formula  symmetry  method  remark  result
Mn6Ga5 (021)  Ibam  ML-DFT (r2SCAN)  -  workfunction 4.30 eV
Sr53Se23Te15S9 glass  -  ML-r2SCAN+rVV10  a learned potential made the glass  ρ 4.49 g/cm^3
Ba2Y3SN2  P-3m1  ML-r2SCAN+rVV10  -  bulk modulus B 51.2 GPa
BaLa2O2 (01-12)  P3m1  ML-DFT (r2SCAN)  -  workfunction 2.30 eV
monolayer SnO on NiTe2  -  ML-r2SCAN+rVV10 with HSE06 band edges  this method failed a lab check  φBn 2.08 eV
hexagonal AuSn (10-10) deposited on TaN (11-20) [P-62m]  -  ML-r2SCAN+rVV10  this method failed a lab check  work of separation per unit area 1.13 J/m^2
Ba7SrMn4Bi12Ir16  I4mm  ML-DFT (r2SCAN)  -  E_form -0.38 eV atom⁻¹
Li2SnSiS4  I-42m  ML-r2SCAN and r2SCAN+rVV10  -  ion-clamped dielectric constant 6.74
Li2Zr3N4  C2  ML-DFT (r2SCAN)  -  bulk modulus B 182 GPa
B4O3N2  Fmm2  ML-hybrid DFT (HSE06)  -  estimated VBM–CBM gap 5.98 eV
CsNbRu2O8  P-1  ML-hybrid DFT (HSE06)  -  estimated VBM–CBM gap 1.55 eV
GaP0.75Sb0.25/AlAs0.5P0.5 on AlAs0.125P0.875(001)  -  ML-HSE06 + SOC  this method failed a lab check  CBO (second layer − the first layer) -0.41 eV